Machine-learning estimates, not calculations

1. cubic TmMg (110)/AlB2-type YbSi2 (10-11) junction: estimated r2SCAN+rVV10 W_sep 2.19 J/m^2
2. B2 YbIn (110)/rhombohedral LaAlO3 (10-14) junction: estimated r2SCAN+rVV10 (remark: this method failed a lab check: work of separation) W_sep 1.7 J/m^2
3. CaF2-type NiSi2 (110)/tetragonal NbTe4 (110) junction: estimated r2SCAN+rVV10 W_sep 0.71 J/m^2
4. face-centered cubic Rh (111)/cubic CsF (100) junction: estimated r2SCAN+rVV10 (remark: this method failed a lab check: work of separation) W_sep 0.46 J/m^2
5. InSe (0001) [P-6m2]/trigonal Pr2O2S (0001) junction: estimated r2SCAN+rVV10 W_sep 0.5 J/m^2
6. Nb (110) bonded to PdSi (111): estimated r2SCAN+rVV10 (remark: this method has passed no lab check, and failed one on pairs that react) W_sep 3.8 J/m^2
7. NiAs-type RhTe (10-11)/orthorhombic CaTi2O4 (001) junction: estimated r2SCAN+rVV10 W_sep 1.47 J/m^2
8. Pm-3m Ti3AlN(100) on P-4m2 AlInP2(100) [zincblende (110)]: estimated r2SCAN+rVV10 (remark: this method failed a lab check: work of separation) W_sep 1.81 J/m^2